# Properties predicted by machine learning for known or invented materials

ML-r2SCAN with HSE06 band edges predicts that a vacant S site in copper antimony disulphide (CuSbS2) (Pnma, no. 62) (remark: further charges may be stable) has an acceptor ionization energy (1-/0) of 1.03 eV. ML-hybrid DFT (HSE06) predicts that a F substitutional on S in SnAg2BaSeS3 (P1, no. 1) (remark: further charges may be stable) has an acceptor ionization energy (1-/0) of 0.38 eV. ML-DD-RSH-CAM predicts that a C substitutional on S in SmCsSiS4 (P2_12_12_1, no. 19) (remark: further charges may be stable; 4f levels left out) has an acceptor ionization energy (1-/0) of 2.79 eV. ML-hybrid DFT (HSE06) predicts that S on Na's site in Na4Y3BiS8 (R-3m) (remark: further charges may be stable) has an acceptor ionization energy (1-/0) of 1.07 eV.